Estimates, from a fitted model

Columns: ML-estimated average atomic volume [Å³]; ML-estimated formation energy [eV/atom]; ML-estimated linear thermal expansivity [10⁻⁶/K]
Cu(OAg)Br, 18.1 -0.54 14.2
Fe3H16Sn4Se4N4, 13.6 -0.22 19.0
AgH8C5N2Cl2, 11.4 -0.10 26.7
AuIn5F8 (gold indium fluoride), 17.2 -2.06 21.6
Li3Ru2O6 (lithium ruthenium oxide), 9.7 -1.63 15.1
Si2TeO6, 13.3 -2.38 11.1
AsIrC2O2F6, 15.9 -1.61 26.6
Sm0.02Bi1.98Te3 (samarium bismuth telluride), 34 -0.18 14.9
ZrGe3C3Bi2O9, 17.9 -1.44 6.5
Pb0.63Cd0.37I2, 39 -0.63 26.7
Nb4BTe8, 25 -0.58 13.5
Cs2MnSe8Sn3, 33 -0.76 18.5
Li3Zn(BO2)5, 9.5 -2.55 17.3
CaTb0.92Pd0.08F6 (calcium terbium palladium fluoride), 14.6 -3.84 11.9
LaFePt2O8 (lanthanum iron platinum oxide), 12.4 -1.54 6.7
rhenium(V) bromide (ReBr5), 30 -0.42 30.8
Na0.95Cr0.05V2O5 (sodium chromium vanadium oxide), 12.3 -2.47 14.6
cubic NiSiSe (space group P213, No. 198), 15.3 -0.44 10.9
triclinic Ca3Ge0.45Si2.55H2O10 (space group P-1, No. 2), 11.7 -2.91 9.6
K2ZnH2Cl4O, 21 -1.65 30.4
LiMo6Br13 (space group P-1), 27 -0.85 27.9
monoclinic Cd3K2O12Se4 (space group P21/c, No. 14), 16.3 -1.33 21.3
AlBrO, 18.4 -2.54 16.9
NaZn4In5Te12 (sodium zinc indium telluride), 32 -0.50 10.6
RbP3W2O13, 14.3 -2.35 13.8
Ce-Sn-Pt-Pd compound CeSnPt0.9Pd0.1, 23 -1.07 12.9
V4PdTe8, 24 -0.44 13.6
CsCSb2O7F, 15.1 -1.80 13.8
SrCa2MgSi2Te8, 32 -1.00 16.9
CsNbC3S3N3, 22 -0.27 24.6
Cs3Ca3Ti3MoN9, 17.3 -1.13 11.8
Nb4RuP (niobium ruthenium phosphide), 16.1 -0.53 7.5